compound, functional, conduction band step from Cu₂CdSiTe₄ to Sr₃P₂O₈ [eV]
"R-3m Sr3P2O8(01-12) on I-42m Cu2CdSiTe4(110), fit 2", ML-r2SCAN+rVV10 with HSE06 band edges, 3.15